Estimates, from a fitted model

# ML-estimated band gap [electron volts]
ZnC2(SN)2: 4.2
Cd0.91Bi0.09O: 2.6
K0.5Rb1.5SiS3 (C2/m, monoclinic): 3.6
CuKSe4Tb2: 1.6
Sr0.4La1.6RhO4: 1.5
Al8S4.86Se10.14: 2.7
BaPrCuO3: 2.8
TiBr0.9Cl0.1O: 1.9
YbV2LaO7.2S0.8: 2.1
BaSrMnRuO6: 0.73
BaBiCuS3: 1.3
Tl6In12Cu3Se18S4: 1.5
Hg3Bi2(SI4)2: 2.1
CaI1.97Br0.03: 5.9
La2Mo2.85S0.15O12: 3.8
CdBiIO2: 2.6